# Learned estimates of DFT results for real and hypothetical materials

Compound  Symmetry  System  Theory  Remark  Result
MgHfN₂  I4₁/amd  substitutional Bi on the Hf site  an ML model of the study of a defect (r²SCAN, against HSE06's band edges)  further charges may be stable  defect's formation energy in mid-gap, under the growth that favours it 3.91 eV
MgSnAsP  I2₁2₁2₁  substitutional Al on the Mg site, at the allowed chemical potentials that minimize its formation energy  ML-r²SCAN+rVV10 with HSE06 band edges  further charges may be stable  formation energy with Fermi level in mid gap 0.29 eV
GaP  P6₃mc  substitutional Mn on the Ga site  an ML model of the study of a defect (r²SCAN, against HSE06's band edges)  further charges may be stable  defect's formation energy in mid-gap, under the growth that favours it 0.38 eV
Rb2CdZn2O4  C2/m  Rb on Zn's site, in the growth that favours it most  ML-r²SCAN with HSE06 band edges  further charges may be stable  formation energy with Fermi level in mid gap 2.57 eV
AgBi2InS5  Cmc21  Mg on In's site, in the growth that favours it most  ML-r²SCAN with HSE06 band edges  further charges may be stable  formation energy with Fermi level in mid gap -0.06 eV
FeIn₂Te₄  Cm  substitutional N on the Te site, at the allowed chemical potentials that minimize its formation energy  ML-r²SCAN with HSE06 band edges  further charges may be stable  formation energy with Fermi level in mid gap 2.48 eV
Sc₂S₃  Fddd  substitutional Zn on the Sc site, at the allowed chemical potentials that minimize its formation energy  ML-r²SCAN with HSE06 band edges  further charges may be stable  formation energy with Fermi level in mid gap 1.17 eV
CuAlS₂  I4̄2d  substitutional Ni on the Al site, at the allowed chemical potentials that minimize its formation energy  ML-r²SCAN with HSE06 band edges  further charges may be stable  formation energy with Fermi level in mid gap -0.07 eV